Surrogate-model predictions

ML-predicted r²SCAN+rVV10 predicts that the BaSe$_{3}$(100)/SrF$_{2}$(111) interface has a work of separation (WoS) of 0.4 J m⁻².
ML-predicted r²SCAN+rVV10 predicts that the BaPd(010)/RuIn$_{3}$(001) interface (remark: this method failed a lab check: work of separation) has a work of separation (WoS) of 1.37 J m⁻².
ML-predicted r²SCAN+rVV10 gives the Pt$_{2}$B(10$\bar{1}$0)/NbIr(110) interface a work of separation (WoS) of 4.61 J m⁻².
ML-predicted r²SCAN+rVV10 predicts that CoAl (111) (Pm-3m) on a Tl2PtCl6 (111) (Fm-3m) substrate (remark: this method failed a lab check: work of separation) has a work of separation (WoS) of 1.49 J m⁻².
ML-predicted r²SCAN+rVV10 gives Fd-3m MgCu2(110) on C2/c Cu6Sn5(100) a work of separation (WoS) of 2.47 J m⁻².
ML-predicted r²SCAN+rVV10 gives I4/mmm Bi2O2Se(103) on R-3m NaRhO2(10-14) a work of separation (WoS) of 1.09 J m⁻².
ML-predicted r²SCAN+rVV10 predicts that P63/mmc Zr(10-11) on Fm-3m Pd(111) has a work of separation (WoS) of 5.17 J m⁻².
ML-predicted r²SCAN+rVV10 predicts that Pm-3m Ba3SnO(110) on P4/nmm BiOF(001) (remark: this method failed a lab check: work of separation) has a work of separation (WoS) of 0.62 J m⁻².
ML-predicted r²SCAN+rVV10 gives the Ge$_{2}$ON$_{2}$(110)/CdCN$_{2}$(01$\bar{1}$2) interface a work of separation (WoS) of 1.25 J m⁻².
ML-predicted r²SCAN+rVV10 predicts that the Co$_{2}$MnSi(111)/Cs$_{2}$TeBr$_{6}$(111) interface (remark: this method failed a lab check: work of separation) has a work of separation (WoS) of 1.09 J m⁻².
ML-predicted r²SCAN+rVV10 gives the B(01$\bar{1}$2)/Ag$_{2}$BaGeS$_{4}$(001) interface a work of separation (WoS) of 2.63 J m⁻².
ML-predicted r²SCAN+rVV10 predicts that the Zr$_{2}$InN(0001)/LaZn$_{5}$(11$\bar{2}$1) interface has a work of separation (WoS) of 3 J m⁻².
ML-predicted r²SCAN+rVV10 gives the hexagonal CdSe(11$\bar{2}$0)/BaTiF$_{6}$(10$\bar{1}$0) interface a work of separation (WoS) of 0.32 J m⁻².
ML-predicted r²SCAN+rVV10 gives the CoGe(100)/Rh(111) interface a work of separation (WoS) of 3.87 J m⁻².
ML-predicted r²SCAN+rVV10 gives RuAl(110)/VN(110) (remark: this method has passed no lab check, and failed one on pairs that react) an interfacial cleavage energy of 3.69 J m⁻².
ML-predicted r²SCAN+rVV10 gives the Ni$_{3}$C(01$\bar{1}$2)/MgAg(110) interface a work of separation (WoS) of 3.18 J m⁻².
ML-predicted r²SCAN+rVV10 gives the Nb$_{3}$Pt(111)/MoB$_{2}$(01$\bar{1}$2) interface a work of separation (WoS) of 4.62 J m⁻².
ML-predicted r²SCAN+rVV10 predicts that the ScB$_{12}$(111)/Mg$_{3}$Sb$_{2}$(0001) interface (remark: this method failed a lab check: work of separation) has a work of separation (WoS) of 1.93 J m⁻².
ML-predicted r²SCAN+rVV10 predicts that the CoSn$_{2}$(110)/AuSn$_{4}$(010) interface has a work of separation (WoS) of 1.2 J m⁻².
ML-predicted r²SCAN+rVV10 predicts that the NiSi(111)/Tm(0001) interface has a work of separation (WoS) of 3.95 J m⁻².
ML-predicted r²SCAN+rVV10 predicts that the HfMo$_{2}$(110)/Xe(111) interface (remark: this method failed a lab check: work of separation) has a work of separation (WoS) of 0.36 J m⁻².
ML-predicted r²SCAN+rVV10 gives the TiB$_{2}$(0001)/Mg(0001) interface a work of separation (WoS) of 3.8 J m⁻².
ML-predicted r²SCAN+rVV10 gives the Cu$_{2}$SnTe$_{3}$(101)/Ge$_{4}$As$_{2}$Te$_{7}$(0001) interface (remark: this method failed a lab check: work of separation) a work of separation (WoS) of 0.46 J m⁻².
ML-predicted r²SCAN+rVV10 predicts that the PdAs$_{2}$(100)/CuCrO$_{2}$(01$\bar{1}$2) interface (remark: this method failed a lab check: work of separation) has a work of separation (WoS) of 1.03 J m⁻².